Estimated by a model fitted to DFT

| Compound | Symmetry | Case | Theory | Remark | E(+/0) - E_VBM [eV] |
|---|---|---|---|---|---|
| HfO2 | Pca21, No. 29 | carbon–copper defect pair (C_{O}–Cu_{i}) | estimated HSE06 hybrid DFT | shallow levels aren't counted | 2.79 |
| wurtzite GaN | - | calcium–niobium defect pair (Ca_{Ga}–Nb_{Ga}) | ML-predicted HSE06 hybrid DFT | shallow levels aren't counted | 2.61 |